Machine-learning estimates, not calculations

Substitutional aluminum on the silicon sublattice paired with a tin atom occupying a carbon site in 3C-SiC was studied in ML-HSE06 (remark: shallow levels aren't counted), where its transition level above valence band (+1/0) equals 0.91 eV.
Within ML-estimated HSE06, a C_Si substitution next to lithium substituting for silicon in α-quartz SiO2 is found to have a binding energy when E_F lies at the conduction band's bottom of 0.48 eV.
B on Al's site next to I on N's site in 2H-AlN was studied in ML-estimated HSE06 (remark: shallow levels aren't counted), where its ε(+2/0) − E_V equals 4.28 eV.
Interstitial Cr next to interstitial Cu in diamond cubic Si was studied in surrogate HSE06 (remark: shallow levels aren't counted), where its +1/0 charge-state transition energy above the VBM equals 1.07 eV.